Estimated by a model fitted to DFT

Crystal & Functional & Interface separation energy [J m⁻²] \\
\hline
Li(100) deposited on LiPd(10-11) & estimated r2SCAN+rVV10 & 1.46 \\